{"compound": "Na3LiNiCrO6", "space_group": "C2", "method": "ML-r2SCAN+U shifted to the HSE06 gap", "α_dir(589 nm) [per μm]": 2}
{"compound": "O8 Sn2 Sr3", "space_group": "No. 166", "method": "ML-r2SCAN+U shifted to the HSE06 gap", "α_dir(589 nm) [per μm]": 0}
{"compound": "Ca1 Cl8 Pb1 Sr2", "space_group": "No. 47", "method": "ML-r2SCAN shifted to the HSE06 gap+SOC", "α_dir(589 nm) [per μm]": 0}
{"compound": "Cs1 Hg1 Te1 Tl1", "space_group": "No. 216", "method": "ML-r2SCAN shifted to the HSE06 gap+SOC", "α_dir(589 nm) [per μm]": 33}
{"compound": "Ag3B6O10Br", "space_group": "Pnma", "method": "ML-r2SCAN shifted to the HSE06 gap", "α_dir(589 nm) [per μm]": 0}
{"compound": "Br6 K2 Li1 Rh1", "space_group": "No. 143", "method": "ML-r2SCAN+rVV10 shifted to the HSE06 gap", "α_dir(589 nm) [per μm]": 0}
{"compound": "Li7 Sc7 Te15", "space_group": "No. 9", "method": "ML-r2SCAN+rVV10 shifted to the HSE06 gap", "α_dir(589 nm) [per μm]": 13}
{"compound": "Br1 Ge1 Mg1 Y1", "space_group": "No. 166", "method": "ML-r2SCAN+rVV10 shifted to the HSE06 gap", "α_dir(589 nm) [per μm]": 14}
{"compound": "Ge3 N6 W1", "space_group": "No. 2", "method": "ML-r2SCAN shifted to the HSE06 gap", "α_dir(589 nm) [per μm]": 0}
{"compound": "K1 S1 Sc1 Se1", "space_group": "No. 160", "method": "ML-r2SCAN+rVV10 shifted to the HSE06 gap", "α_dir(589 nm) [per μm]": 0}
{"compound": "Br3 Eu1 Rb1", "space_group": "No. 11", "method": "ML-r2SCAN+rVV10 shifted to the HSE06 gap", "α_dir(589 nm) [per μm]": 0}
{"compound": "Ba2 Bi1 Co1 Ni1 O8 V1", "space_group": "No. 36", "method": "ML-r2SCAN shifted to the HSE06 gap", "α_dir(589 nm) [per μm]": 0}
{"compound": "Ge1 Na3 O3", "space_group": "No. 14", "method": "ML-r2SCAN+rVV10 shifted to the HSE06 gap", "α_dir(589 nm) [per μm]": 0}
{"compound": "Ac1 Fr2 La1 S4", "space_group": "No. 10", "method": "ML-r2SCAN+rVV10 shifted to the HSE06 gap", "α_dir(589 nm) [per μm]": 0}
{"compound": "ErUH2Cl8", "space_group": "P1", "method": "ML-r2SCAN+rVV10 shifted to the HSE06 gap", "α_dir(589 nm) [per μm]": 0}
{"compound": "Na1 O6 Ru1 Th2", "space_group": "No. 14", "method": "ML-r2SCAN shifted to the HSE06 gap", "α_dir(589 nm) [per μm]": 1}
{"compound": "Fr3 Ga1 P2", "space_group": "No. 14", "method": "ML-r2SCAN+rVV10 shifted to the HSE06 gap", "α_dir(589 nm) [per μm]": 6}
{"compound": "Sr9Zn7O21", "space_group": "R-3c", "method": "ML-r2SCAN+U shifted to the HSE06 gap", "α_dir(589 nm) [per μm]": 0}
{"compound": "Ca2ZnSe3", "space_group": "Pnma", "method": "ML-r2SCAN shifted to the HSE06 gap", "α_dir(589 nm) [per μm]": 0}
{"compound": "Fr6KLi2H12", "space_group": "R-3m", "method": "ML-r2SCAN+rVV10 shifted to the HSE06 gap", "α_dir(589 nm) [per μm]": 0}
{"compound": "Cl6 Cr1 In1", "space_group": "No. 5", "method": "ML-r2SCAN+U+rVV10 shifted to the HSE06 gap", "α_dir(589 nm) [per μm]": 0}
{"compound": "Rb3Sr(NbO4)2", "space_group": "C2/m", "method": "ML-r2SCAN shifted to the HSE06 gap", "α_dir(589 nm) [per μm]": 0}
{"compound": "SbP8H7F34", "space_group": "C2/c", "method": "ML-r2SCAN shifted to the HSE06 gap", "α_dir(589 nm) [per μm]": 0}
{"compound": "Ca1 Mg1 O4 Zn2", "space_group": "No. 121", "method": "ML-r2SCAN shifted to the HSE06 gap", "α_dir(589 nm) [per μm]": 0}
{"compound": "Na1 O2 Sc1", "space_group": "No. 194", "method": "ML-r2SCAN shifted to the HSE06 gap", "α_dir(589 nm) [per μm]": 0}
{"compound": "H8 K6 Ra1", "space_group": "No. 225", "method": "ML-r2SCAN+rVV10 shifted to the HSE06 gap", "α_dir(589 nm) [per μm]": 0}
{"compound": "Mo1 O48 P12 V8", "space_group": "No. 1", "method": "ML-r2SCAN+U shifted to the HSE06 gap", "α_dir(589 nm) [per μm]": 2}
{"compound": "Cd1 Mg1 Te2", "space_group": "No. 160", "method": "ML-r2SCAN shifted to the HSE06 gap", "α_dir(589 nm) [per μm]": 0}
{"compound": "Cu4 F12 Fr1 K3", "space_group": "No. 35", "method": "ML-r2SCAN shifted to the HSE06 gap", "α_dir(589 nm) [per μm]": 0}
{"compound": "F6 Pu1 Rb1 Tl1", "space_group": "No. 163", "method": "ML-r2SCAN+U shifted to the HSE06 gap", "α_dir(589 nm) [per μm]": 0}
{"compound": "Fe3 Mn2 O8 V1", "space_group": "No. 12", "method": "ML-r2SCAN+U shifted to the HSE06 gap", "α_dir(589 nm) [per μm]": 1}
{"compound": "Hf1 O24 P6 V5", "space_group": "No. 1", "method": "ML-r2SCAN+U shifted to the HSE06 gap", "α_dir(589 nm) [per μm]": 2}